Estimates, from a fitted model

Columns: ML-estimated band gap [eV]; ML-estimated highest Raman-active frequency [cm⁻¹]
In<sub>2</sub>FeS<sub>3.39</sub>Se<sub>0.61</sub> is 1.3 363
Li<sub>2</sub>ZnP<sub>4</sub>O<sub>12</sub> (P2<sub>1</sub>/c) is 7.4 1287
SrMgSiSe4 is 3.2 453
BaPrSn<sub>1.9</sub>Ge<sub>0.1</sub>S<sub>6</sub> is 1.6 360
Si3Bi0.3As2.7Ir (Cm) is 1.0 460
Bi<sub>1.9</sub>Sb<sub>0.1</sub>Te<sub>3</sub> is 0.17 138
ErPS is 1.2 370
Sr<sub>3</sub>Sn<sub>0.69</sub>Sb<sub>2.31</sub>Se<sub>8</sub> is 0.9 233